Neural-network predictions for possibly hypothetical materials.

Calculations on SrSi on AlSb(001) with ML-r²SCAN with HSE06 band edges (remark: this method failed a lab check) yield an n-type Schottky barrier height of 0.71 eV.

Calculations on VB2 on Si(001) with ML-r²SCAN with HSE06 band edges (remark: this method failed a lab check) yield an n-type Schottky barrier height of 0.50 eV.

With ML-r²SCAN with HSE06 band edges, we obtain for the AlGaSb₂(001)–Ni₂In interface (remark: this method failed a lab check) an n-type Schottky barrier height of 0.46 eV.

Calculations on ScNi on GaSb(110) with ML-r²SCAN with HSE06 band edges (remark: this method failed a lab check) yield an n-type Schottky barrier height of 0.17 eV.